Estimates for ideal, clean interfaces

At the ML-estimated r²SCAN+rVV10 level, AuSn(0001) grown on fcc Co(100) shows a work of separation per unit area of 2.82 J/m2.